Estimated by a model fitted to DFT

{"formula": "Fe(110) (Im-3m)/KLuS2(10-14) (R-3m) interface", "xc": "ML-predicted r2SCAN+rVV10", "remark": "this method failed a lab check: work of separation", "work of separation [J/m²]": 1.18}
{"formula": "V-terminated V3Si(001) (A15 type)–Rh(001) interface", "xc": "ML-predicted r2SCAN+rVV10", "remark": "this method has passed no lab check, and failed one on pairs that react", "work of separation [J/m²]": 5.82}
{"formula": "YSi2(10-10) (P6/mmm)/Ta5B6(111) (Cmmm) interface", "xc": "ML-predicted r2SCAN+rVV10", "work of separation [J/m²]": 2.92}
{"formula": "V2C(010) (Pbcn)/Hf3AlN(010) (Cmcm) interface", "xc": "ML-predicted r2SCAN+rVV10", "work of separation [J/m²]": 4.24}
{"formula": "Ni2B(211) (I4/mcm)/Ag(100) (Fm-3m) interface", "xc": "ML-predicted r2SCAN+rVV10", "work of separation [J/m²]": 2.64}
{"formula": "PdSi(011) (MnP type)–CoAl(110) interface", "xc": "ML-predicted r2SCAN+rVV10", "remark": "this method has passed no lab check, and failed one on pairs that react", "work of separation [J/m²]": 2.99}
{"formula": "P42/mnm RuO2(110) on Fm-3m ZrN(100)", "xc": "ML-predicted r2SCAN+rVV10", "work of separation [J/m²]": 3.65}
{"formula": "ErMg(110) (Pm-3m)/TiC(100) (Fm-3m) interface", "xc": "ML-predicted r2SCAN+rVV10", "work of separation [J/m²]": 2.64}
{"formula": "Fm-3m Pt(111) on Pnma YScO3(110)", "xc": "ML-predicted r2SCAN+rVV10", "remark": "this method failed a lab check: work of separation", "work of separation [J/m²]": 1.47}
{"formula": "Fm-3m La(100) on Cmcm Hf3AlN(021)", "xc": "ML-predicted r2SCAN+rVV10", "work of separation [J/m²]": 2.62}
{"formula": "FePd(001) (P4/mmm)/MoN(10-10) (P63mc) interface", "xc": "ML-predicted r2SCAN+rVV10", "work of separation [J/m²]": 4.62}
{"formula": "BaO(100) (Fm-3m)/CuScO2(11-20) (P63/mmc) interface", "xc": "ML-predicted r2SCAN+rVV10", "work of separation [J/m²]": 1.54}
{"formula": "R-3m TlErS2(0001) on R-3m RbYS2(11-20)", "xc": "ML-predicted r2SCAN+rVV10", "work of separation [J/m²]": 0.3}
{"formula": "Al3Sc(111) on Ta-ended Ta2N(0001) (ε-Fe2N structure)", "xc": "ML-predicted r2SCAN+rVV10", "remark": "this method has passed no lab check, and failed one on pairs that react", "work of separation [J/m²]": 4.47}
{"formula": "Ni(111) on PtSi(111) (MnP structure)", "xc": "ML-predicted r2SCAN+rVV10", "remark": "this method has passed no lab check, and failed one on pairs that react", "work of separation [J/m²]": 3.53}
{"formula": "YB-terminated YB2(11−21) (aluminium diboride type)–Zn(0001) interface", "xc": "ML-predicted r2SCAN+rVV10", "remark": "this method has passed no lab check, and failed one on pairs that react", "work of separation [J/m²]": 1.81}